Ta₂O₅ [Cm], W_Ta by ML-HSE06 (remark: further charges may be stable) -> (1-/0) defect level above the top of the valence band 4.40 eV
Sr4RhTaO8 [Cmmm], W on Ta's site by ML-HSE06 (remark: further charges may be stable) -> (1-/0) defect level above the top of the valence band 2.99 eV
ordered Ba₀.₅Ca₀.₅S [Pmmn], Ge_S by ML-r²SCAN with HSE06 band edges (remark: further charges may be stable) -> (1-/0) defect level above the top of the valence band 2.06 eV
DyNaTe₂ [R3̄m], Vac_Na by ML-HSE06 (remark: further charges may be stable; 4f levels left out) -> (1-/0) defect level above the top of the valence band 0.00 eV
CdGeAs₂ [I4̄2d], Li_Cd by ML-DD-RSH-CAM (remark: further charges may be stable) -> (1-/0) defect level above the top of the valence band 0.00 eV
MoMgO₄ [I4₁/a], Mg_Mo by ML-r²SCAN with HSE06 band edges (remark: further charges may be stable) -> (1-/0) defect level above the top of the valence band 2.04 eV
SrTe [Fm3̄m], Ge_Te by ML-DD-RSH-CAM (remark: further charges may be stable) -> (1-/0) defect level above the top of the valence band 1.67 eV
BiCa₂F [P2₁/c], O_F by ML-DD-RSH-CAM (remark: further charges may be stable) -> (1-/0) defect level above the top of the valence band 0.09 eV
Ag₂YO₄ [C2/c], Vac_Ag by ML-HSE06 (remark: further charges may be stable) -> (1-/0) defect level above the top of the valence band 1.09 eV
CaV2O6 [C2/m], F on O's site by ML-r²SCAN with HSE06 band edges (remark: further charges may be stable) -> (1-/0) defect level above the top of the valence band 4.43 eV
CuYTe₂ [P3m1], Pt_Y by ML-r²SCAN+rVV10 with HSE06 band edges (remark: further charges may be stable) -> (1-/0) defect level above the top of the valence band 0.13 eV
Na₂TiO₂(OH)₂·4H₂O [P1̄], Vac_H by ML-HSE06 (remark: further charges may be stable) -> (1-/0) defect level above the top of the valence band 2.07 eV
BaY4Si5O17 [P21/m], Ca on Ba's site by ML-HSE06 (remark: further charges may be stable) -> (1-/0) defect level above the top of the valence band 6.17 eV
Sn₂GeAs₄ [P4̄2c], As_Sn by ML-DD-RSH-CAM (remark: further charges may be stable) -> (1-/0) defect level above the top of the valence band 0.51 eV
Hf₃GeO₈ [I4̄2m], Pt_Hf by ML-DD-RSH-CAM (remark: further charges may be stable) -> (1-/0) defect level above the top of the valence band 3.38 eV
BeZnSiWN₄ [Cm], Vac_Be by ML-HSE06 (remark: further charges may be stable) -> (1-/0) defect level above the top of the valence band 0.20 eV
Ag₂BaSiS₄ [I222], Vac_Ba by ML-r²SCAN with HSE06 band edges (remark: further charges may be stable) -> (1-/0) defect level above the top of the valence band 0.03 eV
BaHfN2 [P4/nmm], Fe on Hf's site by ML-r²SCAN with HSE06 band edges (remark: further charges may be stable) -> (1-/0) defect level above the top of the valence band 1.21 eV
ordered In₁.₅Ga₀.₅O₃ [Ia3̄], Mg_Ga by ML-r²SCAN with HSE06 band edges (remark: further charges may be stable) -> (1-/0) defect level above the top of the valence band 0.71 eV
Mg₆SeS₅ [C2/m], Ge_S by ML-r²SCAN+rVV10 with HSE06 band edges (remark: further charges may be stable) -> (1-/0) defect level above the top of the valence band 2.01 eV
MoMnO₄ [Pnma], Ta_Mo by ML-HSE06 (remark: further charges may be stable) -> (1-/0) defect level above the top of the valence band 1.08 eV
CaBa₅Te₆ [C2/m], N_Te by ML-HSE06 (remark: further charges may be stable) -> (1-/0) defect level above the top of the valence band 1.22 eV
Sr2SnO2S2 [C2/m], S on Sr's site by ML-HSE06 (remark: further charges may be stable) -> (1-/0) defect level above the top of the valence band 1.87 eV